Estimates for ideal, clean interfaces

estimated r²SCAN+rVV10 predicts that cubic CdTe(110) on tetragonal ZnGeAs2(110) has a work of separation of 0.5 J/m2.
estimated r²SCAN+rVV10 predicts that tetragonal Zr2Si(101) on cubic Na(100) has a work of separation of 1.1 J/m2.
estimated r²SCAN+rVV10 gives tetragonal TaP(001) on trigonal SrMg2Sb2(0001) (remark: this method failed a lab check: work of separation) a work of separation of 2 J/m2.
estimated r²SCAN+rVV10 gives tetragonal MnPd(110) on orthorhombic ZrSi(001) a work of separation of 3 J/m2.
estimated r²SCAN+rVV10 predicts that hexagonal Pt2Si3(0001) on rhombohedral KHoS2(0001) (remark: this method failed a lab check: work of separation) has a work of separation of 0.5 J/m2.
estimated r²SCAN+rVV10 gives Pm-3m LuPd(110) on R-3m Bi(01-12) a work of separation of 1.7 J/m2.
estimated r²SCAN+rVV10 predicts that I4/mcm Mo2B(101) on Fm-3m MgS(100) (remark: this method failed a lab check: work of separation) has a work of separation of 1.9 J/m2.
estimated r²SCAN+rVV10 gives cubic TbMg(110) on cubic MgS(100) (remark: this method failed a lab check: work of separation) a work of separation of 0.9 J/m2.
estimated r²SCAN+rVV10 predicts that Nb(110)/Y-terminated aluminium diboride-structured YB2(0001) (remark: this method has passed no lab check, and failed one on pairs that react) has a work of separation of 2.6 J/m2.
estimated r²SCAN+rVV10 predicts that monoclinic CoGe(110) on cubic GeTe(110) (remark: this method failed a lab check: work of separation) has a work of separation of 1.7 J/m2.
estimated r²SCAN+rVV10 predicts that cubic YAg(100) on rhombohedral AgInO2(01-12) (remark: this method failed a lab check: work of separation) has a work of separation of 4.2 J/m2.
estimated r²SCAN+rVV10 predicts that orthorhombic TaB(010) on cubic Co2FeAl(110) has a work of separation of 4.9 J/m2.
estimated r²SCAN+rVV10 gives cubic Pt(100) on orthorhombic RuB2(001) a work of separation of 4.9 J/m2.
estimated r²SCAN+rVV10 gives cubic HoS(100) on hexagonal TlInS2(10-10) (remark: this method failed a lab check: work of separation) a work of separation of 1 J/m2.
estimated r²SCAN+rVV10 gives cubic TiTc(111) on rhombohedral ZnTiO3(0001) (remark: this method failed a lab check: work of separation) a work of separation of 2.6 J/m2.
estimated r²SCAN+rVV10 gives Ga(010)/litharge-structured PbO(001) (remark: this method failed a lab check: a work of adhesion's change between two substrates) a work of separation of 0.4 J/m2.
estimated r²SCAN+rVV10 predicts that Pd(111)/SiC(11−20) (4H type) (remark: this method failed its lab check) has a work of separation of 3.8 J/m2.
estimated r²SCAN+rVV10 gives Pnma Ni2Si(001) on P-31m SrSb2O6(10-11) (remark: this method failed a lab check: work of separation) a work of separation of 2.3 J/m2.
estimated r²SCAN+rVV10 gives orthorhombic Ir3Si4(100) on rhombohedral LiPb(10-11) a work of separation of 2 J/m2.
estimated r²SCAN+rVV10 predicts that hexagonal VP(10-10) on tetragonal Hf2Si(101) has a work of separation of 3.2 J/m2.
estimated r²SCAN+rVV10 predicts that tetragonal Ta4N5(001) on tetragonal Zr9S2(001) has a work of separation of 3.3 J/m2.
estimated r²SCAN+rVV10 gives cubic TmTl(111) on hexagonal Hf2S(10-10) a work of separation of 2 J/m2.
estimated r²SCAN+rVV10 gives Rh(001)/V-terminated cubic perovskite-structured SrVO3(001) (remark: this method has passed no lab check, and failed one on pairs that react) a work of separation of 2.2 J/m2.
estimated r²SCAN+rVV10 predicts that hexagonal Pd2Si(10-10) on cubic Nb3Pt(111) has a work of separation of 4.3 J/m2.